Machine-learning estimates, not calculations

[ML-predicted HSE06] wurtzite ZnO (space group P63mc), substitutional yttrium on the zinc sublattice beside tin on the zinc site (remark: shallow levels aren't counted): transition level above valence band (+3/+2) = 1.95 eV
[ML-HSE06] quartz (SiO2) (space group P3221), Cr_i interstitial paired with a Cu_i interstitial: energy lowering upon pairing, Cr_i(+1) + Cu_i(+1) → Cr_i–Cu_i(+2) = -0.77 eV
[ML-r2SCAN] SiC (space group P63mc), Ta substituting C and migrating via a C vacancy [-1], 4H: kinetic barrier to long-range diffusion = 4.62 eV
[ML-HSE06] h-BN (space group P63/mmc), Lu substituting for B in the first coordination shell of the Mg-on-B substitution (remark: shallow levels aren't counted): ε(+2/+1) referenced to the valence band edge = 0.27 eV
[estimated HSE06] monoclinic HfO2, Ag_Hf-V_Hf complex: fixed-charge binding energy (q = -7) = -1.51 eV
[surrogate HSE06] θ-Al2O3, substitutional barium on the aluminum sublattice paired with titanium on the aluminum site (remark: shallow levels aren't counted): transition level above valence band (+1/0) = 1.14 eV
[surrogate HSE06] ZnSe, Y_Zn bound to a nearest-neighbour Zn vacancy, q = -1, zinc-blende: migration energy = 1.68 eV
[ML-predicted r2SCAN] Si3N4 (space group P63/m), C migration by the vacancy mechanism, β-phase, on N's site, paired with a vacancy of N, charge 0: migration enthalpy = 5.07 eV